Values estimated by a neural network (not simulated directly).

ML-r2SCAN+U gives SrFeMoO6 in P312 a largest spin moment within a sphere of 3.48 μB.

ML-r2SCAN+U predicts that Zn2Co(SbO4)2 in P-1 has a largest spin moment within a sphere of 2.58 μB.